## Ag2MgSnSe4 (I-42m), Ga on Sn's site, in the growth that favours it most
ML-r2SCAN+rVV10 with HSE06 band edges results
remark: further charges may be stable
formation energy with Fermi level in mid gap: 0.44 eV

## Lu2HfCO2 (Cm)
ML-r²SCAN results
bulk modulus: 176 GPa

## MoTa on a-ZrO₂
ML-r²SCAN results
remark: a learned potential made the glass; this method failed a lab check
effective work function: 3.97 eV

## BaMn(TeO3)2 (R-3)
ML-r2SCAN+rVV10 results
bulk modulus: 49.6 GPa

## benitoite-type TlGe₃TaO₉
ML-r²SCAN results
shear modulus: 37.1 GPa

## Si₀.₈₁Al₀.₁₆P₀.₀₃O₁.₉₃₅ glass
ML-r2SCAN with HSE06's shift results
remark: a learned potential made the glass; this method failed a lab check
predicted Tauc gap: 7.21 eV

## NdPd₂Ag₃ (Imm2, no. 44), (312) surface
ML-r²SCAN results
surface energy: 1.15 J/m²

## ScSn3 (Pm-3m), (211) surface
ML-r2SCAN+rVV10 results
surface energy: 0.57 J/m²

## amorphous Al68As24La8 oxynitride with 27% N
ML-HSE06 results
remark: a learned potential made the glass
predicted gap with tail states: 3.92 eV

## ZnV₂Te₂O₁₀ (P-1, no. 2)
ML-r²SCAN results
predicted band gap: 2.28 eV

## PtTaSn (Cmmm, no. 65), (130) surface
ML-r²SCAN results
surface energy: 1.28 J/m²

## CsRb₂Br₃ (P-3m1, no. 164), (10-12) surface
ML-r2SCAN+rVV10 results
surface energy: 0.20 J/m²

## Nb4Tl8InCu3S16 (C2/m)
ML-HSE06 results
predicted band gap: 2.00 eV

## Zr₂Ni₂Cu₅ (C2/m, no. 12)
ML-r²SCAN results
shear modulus: 59 GPa

## KY₂AsS₂ (P-3m1, no. 164), neutral V_{S} center, in the sulfur-rich limit
ML-r²SCAN results
formation energy: 4.87 eV

## C₂LiCuF₄O₂ (P2₁2₁2₁, no. 19)
ML-r2SCAN+rVV10 results
mean electron effective mass: 8.4 electron masses